{"compound": "C2H8AsPO3", "space_group": "P21", "method": "ML-HSE06", "estimated energy gap including spin-orbit interaction [eV]": 5.56}
{"compound": "intermetallic Pt4Cu5Mg", "space_group": "P-1, no. 2", "method": "ML-r2SCAN", "elastic tensor component C33 [GPa]": 268}